Crystal & Symmetry & Case & Method & Migration barrier [eV] \\
\hline
Mg$_3$B$_6$C$_8$ & C2/c & magnesium vacancy (V$_{\mathrm{Mg}}$) diffusion, path: the easiest & ML-r2SCAN on a learned potential's paths & 0.98 \\
CsKBe2Tl2F12 & P21 & Be migration by the vacancy mechanism, charge: 2, path: the easiest & ML-r2SCAN on a learned potential's paths & 1.53 \\
La$_2$SbO$_5$ & P2$_1$ & lanthanum vacancy (V$_{\mathrm{La}}$) diffusion, ion charge: 2, path: the easiest & ML-r2SCAN on a learned potential's paths & 1.87 \\
Mn$_3$Se$_2$S$_4$ & Pbca & sulfur interstitial migration, path: the easiest & ML-r2SCAN+rVV10 on a learned potential's paths & 0.53 \\
In3AgGeS7 & P63 & Ag migration by the interstitial mechanism, charge: 1, path: the easiest & ML-HSE06 on a learned potential's paths & 0.29 \\
TiSiTe & P4/nmm & tellurium interstitial migration, path: the easiest & ML-r2SCAN on a learned potential's paths & 0.41 \\
ordered Mg$_{0.125}$Zn$_{0.875}$Se & F-43m & selenium interstitial migration, path: the easiest & ML-r2SCAN on a learned potential's paths & 0.27 \\
KTeO2(AsO3)3 & C2/c & K migration by the vacancy mechanism, charge: 1, path: the easiest & ML-r2SCAN on a learned potential's paths & 1.15 \\
BaCoO$_3$ & C2/m & oxygen vacancy (V$_{\mathrm{O}}$) diffusion, ion charge: -2, path: the easiest & ML-HSE06 on a learned potential's paths & 0.97 \\
HfNb3C3N & P4/mmm & Hf migration by the vacancy mechanism, path: the easiest & ML-r2SCAN on a learned potential's paths & 4.06 \\
MnVSbO$_6$ & P2$_1$/c & vanadium vacancy (Vac$_{\mathrm{V}}$) diffusion, ion charge: 2, path: the easiest & ML-HSE06 on a learned potential's paths & 2.47 \\
Pt$_9$Zn$_2$In & P4/mmm & platinum interstitial migration, path: the easiest & ML-r2SCAN on a learned potential's paths & 0.59 \\
Ba$_{35}$BeO$_{36}$ & P3m1 & oxygen vacancy (V$_{\mathrm{O}}$) diffusion, ion charge: -2, path: the easiest & ML-r2SCAN+rVV10 on a learned potential's paths & 0.96 \\
ZnGaSbS & R3m & S migration by the interstitial mechanism, path: the easiest & ML-HSE06 on a learned potential's paths & 0.61 \\
Zr2Sn3Si & Pmma & Sn migration by the vacancy mechanism, path: the easiest & ML-r2SCAN on a learned potential's paths & 0.36 \\
LuRh$_3$C & Pm-3m & rhodium vacancy (V$_{\mathrm{Rh}}$) diffusion, path: the easiest & ML-r2SCAN on a learned potential's paths & 2.11 \\
BiOCl & R-3m & Cl migration by the interstitial mechanism, charge: 2, path: the easiest & ML-HSE06 on a learned potential's paths & 0.57 \\
Na$_3$PS$_4$ & P-43n & sodium vacancy (V$_{\mathrm{Na}}$) diffusion, ion charge: 1, path: the easiest & ML-r2SCAN on a learned potential's paths & 0.21 \\
Al & P6/mmm & Al migration by the vacancy mechanism, path: the easiest & ML-r2SCAN on a learned potential's paths & 0.57 \\
InTaO & P1 & oxygen vacancy (V$_{\mathrm{O}}$) diffusion, path: the easiest & ML-r2SCAN on a learned potential's paths & 1.70 \\
MnGa$_3$O$_6$ & C2/m & oxygen interstitial migration, ion charge: -2, path: the easiest & ML-HSE06 on a learned potential's paths & 0.96 \\
SrLa$_3$Ga$_3$Co$_4$ & I4/m & cobalt vacancy (V$_{\mathrm{Co}}$) diffusion, path: the easiest & ML-r2SCAN on a learned potential's paths & 1.35 \\
In$_5$GaS$_6$ & P2$_1$/m & indium vacancy (V$_{\mathrm{In}}$) diffusion, ion charge: 1, path: the easiest & ML-HSE06 on a learned potential's paths & 0.98 \\
Ga$_5$C$_3$N & P6$_3$mc & gallium interstitial migration, ion charge: 3, path: the easiest & ML-HSE06 on a learned potential's paths & 0.66 \\
CaGaO2Br & Pm & O migration by the vacancy mechanism, charge: -2, path: the easiest & ML-r2SCAN+rVV10 on a learned potential's paths & 0.58 \\
Ba2Cd2OSe2F2 & I4/mmm & F migration by the vacancy mechanism, charge: -1, path: the easiest & ML-r2SCAN on a learned potential's paths & 0.80 \\
MgCuSe2 & P-4m2 & Mg migration by the vacancy mechanism, charge: 2, path: the easiest & ML-HSE06 on a learned potential's paths & 0.63 \\
ordered Mg$_{0.5}$Hg$_{0.5}$Se & P-4m2 & magnesium interstitial migration, ion charge: 2, path: the easiest & ML-HSE06 on a learned potential's paths & 0.68 \\
RaO$_2$ & I4/mmm & radium vacancy (V$_{\mathrm{Ra}}$) diffusion, ion charge: 2, path: the easiest & ML-HSE06 on a learned potential's paths & 1.08 \\
Mo$_4$Ni$_2$N & Fd-3m & nitrogen vacancy (V$_{\mathrm{N}}$) diffusion, path: the easiest & ML-r2SCAN on a learned potential's paths & 2.90 \\
Ba2InYO5 & P63/mmc & Ba migration by the interstitial mechanism, charge: 2, path: the easiest & ML-HSE06 on a learned potential's paths & 0.58 \\
AgWO$_4$ & C2/c & silver vacancy (V$_{\mathrm{Ag}}$) diffusion, ion charge: 2, path: the easiest & ML-HSE06 on a learned potential's paths & 1.20 \\